Estimates from a network trained on simulations for known or invented materials.

compound & space group & case & functional & lattice thermal diffusivity [mm²/s] \\
\hline
calcium nitride bromide & P$\bar{4}$2$_1$m & at T = 300 K & ML-r2SCAN meta-GGA & 2.11 \\
Ba$_3$NaTi$_3$RuO$_{12}$ & P2$_1$2$_1$2$_1$ & at T = 300 K & ML-r2SCAN meta-GGA & 0.94 \\
MgNbSbO$_6$ & P$\bar{3}$1c & at T = 300 K & ML-r2SCAN meta-GGA & 2.13 \\
Ca$_4$Al$_6$O$_{12}$S & I$\bar{4}$3m & at T = 300 K & ML-r2SCAN meta-GGA & 2.44 \\
TmP$_{23}$ & Pm$\bar{3}$n & at T = 300 K & ML-r2SCAN meta-GGA & 1.22 \\
Lu2ZnGa2O7 & P63mc & at 300 K & ML-r2SCAN meta-GGA & 4.3 \\
AgAl2AsSe2 & I-4m2 & at 300 K & ML-r2SCAN meta-GGA & 1.33 \\
BiOF$_3$ & P2$_1$2$_1$2$_1$ & at T = 300 K & ML-r2SCAN meta-GGA & 0.40 \\